Rough figures, taken from calculations and perturbed at random.

We consider Ta migration by the vacancy mechanism in W (Im-3m, bcc, on W's site, paired with a vacancy of W), for which the approximate DFT-r2SCAN maximum saddle-point energy of jumps in which the solute moves is 1.6 eV.
Checked the approximate r2SCAN+rVV10 with HSE06 band edges conduction band lineup (PdP2O6 measured from NbRuSb) for orthorhombic PdP2O6 (010) on cubic NbRuSb (110) and got 1.1 eV.
With approximate DFT-r2SCAN, the barrier to long-range migration in three dimensions for Fe hopping between interstitial positions in silicon carbide (SiC) (F-43m, 3C, q=+2) (remark: At the highest saddle the closed shell isn't the lowest electronic state; If the spin changes on the way, to 4 unpaired electrons, the barrier in r2SCAN could be as low as 2.76 eV; If the spin changes on the way, to 4 unpaired electrons, the barrier in HSE06 could be as low as 2.55 eV; If the spin changes on the way, to 2 unpaired electrons, the barrier in r2SCAN in the smaller cell could be as low as 2.86 eV) is about 3.27 eV.
At the approximate r2SCAN+rVV10 with HSE06 band edges level, the p-type Schottky barrier for the trigonal Co2AlSi2 (01-11)/tetragonal Pb2ZrTiO6 (110) [perovskite (100)] contact (remark: this method failed a lab check: a barrier's change between two metals on one substrate) is 3.2 eV.
The entry for Ni migration by the vacancy mechanism in Cu (Fm-3m, fcc, on Cu's site, paired with a vacancy of Cu) records the approximate DFT-r2SCAN activation energy for diffusion as 2.6 eV.
For Cu migration by the vacancy mechanism in CdTe (F-43m, zinc-blende, on Cd's site, paired with a vacancy of Cd, charge -3) (remark: The guest and the vacancy have formal charges of one sign, so they may repel, and be kept together only by the definition), approximate DFT-r2SCAN gives the barrier to long-range migration in three dimensions as 1.27 eV.
For a Be_Ga-v_N pair in wurtzite gallium(III) nitride (P6_3mc), we find the approximate DFT-HSE06 metastable (+/2+) charge transition level below the CBM to be 2.2 eV.
Modelling Cr hopping between interstitial positions in boron nitride (BN) (P6_3/mmc, hexagonal, q=0) (remark: At the highest saddle the closed shell isn't the lowest electronic state; If the spin changes on the way, to 4 unpaired electrons, the barrier in r2SCAN could be as low as 0.35 eV; If the spin changes on the way, to 4 unpaired electrons, the barrier in HSE06 could be as low as 0.19 eV; If the spin changes on the way, to 2 unpaired electrons, the barrier in r2SCAN in the smaller cell could be as low as 1.31 eV) with approximate DFT-r2SCAN, one finds that the migration barrier within the (0 0 1) plane is 1.83 eV.
In the case of the 2D heterostructure ZrSe2/WTeS, the conduction band lineup (ZrSe2 measured from WTeS) from approximate r2SCAN+rVV10 with HSE06 band edges is -0.82 eV.
This section concerns a B_Si-H_i pair in sinoite (disilicon dinitride oxide), whose metastable (-/0) charge transition level below the CBM in approximate DFT-HSE06 is 1.2 eV.
Note that the approximate DFT-r2SCAN rigid work of separation for a film of Mo on a-ZrO2 (remark: a learned potential made the glass) is about 3.22 J m⁻².
